Learned estimates of DFT results for known or invented materials (not first-principles results):

| crystal | space group | functional | remark | highest zone-center phonon frequency [cm-1] |
|---|---|---|---|---|
| BaAl2O4 | No. 161 | ML-HSE06 | without LO-TO splitting | 965 |
| Li2AlSbO10 | No. 14 | ML-r²SCAN | without LO-TO splitting | 1034 |
| BiSc4Te3 | No. 166 | ML-r²SCAN | without LO-TO splitting | 227 |
| CaCu5 | P6/mmm | ML-r²SCAN | without LO-TO splitting | 273 |